# Neural-network predictions

crystal  space group  theory  bulk resistivity at room temperature [μΩ-cm]
VAg5Po2O8  P-31m  ML-r2SCAN meta-GGA  63